formula; theory; remark; estimated Tauc gap [eV]
glassy La33.1Nb4.9O62; ML-r2SCAN with HSE06's shift; "a learned potential made the glass; this method failed a lab check"; 4.6
glassy Si18.7Hf11.2Sc4.1O66; ML-r2SCAN with HSE06's shift; "a learned potential made the glass; this method failed a lab check"; 6.1
glassy gallium-antimony-tellurium-selenium (8 at.% Ga, 27 at.% Sb, 21 at.% Te and 44 at.% Se); ML-r2SCAN with HSE06's shift; "a learned potential made the glass; this method failed a lab check"; 1.0
amorphous Ga18S24Se26Te32; ML-r2SCAN with HSE06's shift; "a learned potential made the glass; this method failed a lab check"; 0.8
amorphous Hf19Sb19Zr62; ML-r2SCAN with HSE06's shift; "a learned potential made the glass; this method failed a lab check"; 2.6
glassy Hf24Ta3.9Zr3.6La1.3O67.1; ML-r2SCAN with HSE06's shift; "a learned potential made the glass; this method failed a lab check"; 5.1
glassy silver-germanium-silicon-selenium (9 at.% Ag, 11 at.% Ge, 23 at.% Si and 57 at.% Se); ML-r2SCAN with HSE06's shift; "a learned potential made the glass; this method failed a lab check"; 1.6
glassy germanium-sulfur (53 at.% Ge and 47 at.% S); ML-r2SCAN with HSE06's shift; "a learned potential made the glass; this method failed a lab check"; 0.8
amorphous Te49Ta36Si15 oxide; ML-r2SCAN with HSE06's shift; "a learned potential made the glass; this method failed a lab check"; 4.0
glassy Si29.3Mg13.8O25.6N31.3; ML-r2SCAN with HSE06's shift; "a learned potential made the glass; this method failed a lab check"; 4.9
glassy arsenic-tellurium (55 at.% As and 45 at.% Te); ML-r2SCAN with HSE06's shift; "a learned potential made the glass; this method failed a lab check"; 0.7
amorphous Ta69Ca31 oxide; ML-r2SCAN with HSE06's shift; "a learned potential made the glass; this method failed a lab check"; 4.9